Learned estimates of DFT results for possibly hypothetical materials.

With ML-r2SCAN+rVV10, we obtain for InGa3(BO3)4 in C2/c a CBM effective mass of 0.5 m₀. With ML-r2SCAN+rVV10, we obtain for Sn2S9 in #166 a CBM effective mass of 0.4 m₀. With ML-r2SCAN+rVV10, we obtain for Si22H24O8 in #14 a CBM effective mass of 2.3 m₀. Calculations on Ba4SbPO in #107 with ML-r2SCAN meta-GGA yield a CBM effective mass of 0.3 m₀. With ML-r2SCAN meta-GGA, we obtain for LiRaLaWO6 in #216 a CBM effective mass of 1.4 m₀. With ML-r2SCAN+rVV10, we obtain for CsRb6MgHg15Br39 in #4 a CBM effective mass of 0.4 m₀. With ML-r2SCAN meta-GGA, we obtain for KRbGa2C4O12 in C2/c a CBM effective mass of 0.9 m₀. Calculations on KLaGaH8N5 in #9 with ML-r2SCAN meta-GGA yield a CBM effective mass of 0.5 m₀. Calculations on CaGe3O5 in #11 with ML-r2SCAN+U yield a CBM effective mass of 0.9 m₀. Calculations on CaAlTiN3 in #9 with ML-r2SCAN meta-GGA yield a CBM effective mass of 1.7 m₀. Calculations on LiTcCl5 in #15 with ML-r2SCAN meta-GGA yield a CBM effective mass of 5 m₀. Calculations on La3SnGe2AsSe9 in #4 with ML-r2SCAN+rVV10, without spin-orbit coupling, over all directions yield a CBM effective mass of 0.7 m₀. Calculations on CsY2CuTe2Se2 in #156 with ML-r2SCAN+rVV10 yield a CBM effective mass of 0.6 m₀. With ML-r2SCAN meta-GGA, we obtain for Cs2KCuF6 in Fm-3m a CBM effective mass of 12 m₀. Calculations on Si8H16Br4S4Sn in #63 with ML-r2SCAN+rVV10 yield a CBM effective mass of 1.0 m₀. With ML-r2SCAN+rVV10, we obtain for Hg4GeS6 in #9 a CBM effective mass of 0.12 m₀. Calculations on Ce3PtZrO9 in P-1 with ML-r2SCAN meta-GGA yield a CBM effective mass of 44 m₀. Calculations on C28H29NO5 in P2 with ML-r2SCAN+rVV10 yield a CBM effective mass of 10 m₀. With ML-r2SCAN meta-GGA, we obtain for Fr3Sr3AgPtF18 in Immm a CBM effective mass of 13 m₀. Calculations on ReH11C11NClO5 in #15 with ML-r2SCAN+rVV10 yield a CBM effective mass of 11 m₀. Calculations on LiUClF4 in #12 with ML-r2SCAN meta-GGA yield a CBM effective mass of 22 m₀. Calculations on Tl3LaY2S6 in #12 with ML-r2SCAN meta-GGA yield a CBM effective mass of 1.1 m₀. With ML-r2SCAN+rVV10, we obtain for CsRb(O2)Cl in #8 a CBM effective mass of 8 m₀. Calculations on Sc2MnTeH4Se2 in #166 with ML-r2SCAN meta-GGA yield a CBM effective mass of 1.2 m₀. With ML-r2SCAN+rVV10, we obtain for Sr4SnO6 in #9 a CBM effective mass of 0.4 m₀. With ML-r2SCAN meta-GGA, we obtain for PO2F (phosphorus dioxide fluoride) in #46 a CBM effective mass of 0.6 m₀. With ML-r2SCAN meta-GGA, we obtain for AuInTiS3 in #11 a CBM effective mass of 0.8 m₀. With ML-r2SCAN meta-GGA, we obtain for Tl2In(CO3)2 in #1 a CBM effective mass of 1.6 m₀. With ML-r2SCAN+rVV10, we obtain for CsKF2 in #57 a CBM effective mass of 0.5 m₀. Calculations on Mo8H12Cl2N2O2 in P-1 with ML-r2SCAN+rVV10 yield a CBM effective mass of 3 m₀. With ML-r2SCAN meta-GGA, we obtain for Sr2H3Cl in #164 a CBM effective mass of 0.6 m₀. Calculations on Sc2B4O9 in #165 with ML-HSE06 with spin-orbit coupling where it matters yield a CBM effective mass of 4 m₀.